Every entry in this file is a machine-learned estimate of what the listed functional would return, not a calculated or measured result. Some random noise has been added.

Question: For a defect pair in SiGe with the Nb interstitial next to the Mn interstitial, what is the association energy (energy released on pairing, with all species neutral) in ML-estimated HSE06? Answer: about 0.82 eV.
The ML-estimated HSE06 data give the total neutral-cluster binding energy for a vacancy decorated with three Mg and one C on adjacent substitutional sites in silicon as about 4.3 eV.
Evaluating the pair binding energy (neutral charge states, negative if unbound) for one Zn atom in place of a host Si atom paired with the B-on-Si substitution at nearest-neighbour distance in silicon with ML-estimated HSE06 gives 0.3 eV.
For a system consisting of a single Ni atom replacing Ge adjacent to substitutional F on the Si site in SiGe, ordered as zinc blende (the real alloy is random), the ML-estimated HSE06 binding energy (cost of moving the two defects far apart, all species neutral) is 1.30 eV.
The value we adopt for the ML-estimated HSE06 binding energy of the added interstitial of the Pd_i defect trapped by a vacancy decorated with one Al on adjacent substitutional sites in silicon (remark: all defects neutral) is about 3.6 eV.
Q: What is the ML-estimated HSE06 attachment energy (one extra neutral interstitial joining a neutral cluster, positive if bound) for the complex formed when the B interstitial joins the vacancy-centred BiV cluster in Si? A: 6.3 eV.
Turning to a single W interstitial attached to a cluster of one Te substituted next to a vacancy in Si (remark: all defects neutral), the ML-estimated HSE06 interstitial-to-cluster binding energy amounts to 3.4 eV.
Density functional theory with ML-estimated HSE06 puts the binding energy (cost of moving the two defects far apart, all species neutral) for one Zn atom in an interstitial position and Mn substituting for Si on neighbouring sites in Si at about 2.15 eV.
Checked the ML-estimated HSE06 neutral-state binding energy for the 1NN complex of O occupying one Si site with Ca substituting for Si in Si and got 3.4 eV.
Turning to one Sc atom in an interstitial position and an interstitial Ag atom in adjacent positions in the silicon lattice, the ML-estimated HSE06 neutral binding energy (referenced to the two isolated neutral defects, positive if pairing is favoured) amounts to about 0.84 eV.
We report the ML-estimated HSE06 pair binding energy for one Mn atom in place of a host Ge atom next to the W-on-Ge substitution in SiGe, ordered as zinc blende (the real alloy is random) (remark: all defects neutral) as 0.8 eV.
In the ML-estimated HSE06 description of substitutional Hf and the F_Si substitutional defect on neighbouring sites in silicon, the binding energy (separated minus paired, all defects neutral) is about 2.8 eV.
For the interstitial binding energy (relative to the existing neutral cluster and a distant neutral interstitial, positive if bound) of the complex formed when the Ti interstitial joins the vacancy-dopant cluster S3V in Ge (Fd-3m), ML-estimated HSE06 yields about 2.4 eV.
For the binding energy (neutral pair relative to its separate neutral parts, positive if bound) of Hf on the Ge sublattice directly beside a single Cl interstitial in Ge (Fd-3m), ML-estimated HSE06 yields about 1.3 eV.
[ML-estimated HSE06] The pairing energy (isolated neutral defects minus neutral pair, positive if bound) for substitutional Li on the Ge site paired with Ta at an interstitial site at nearest-neighbour distance in germanium is about 2.6 eV.
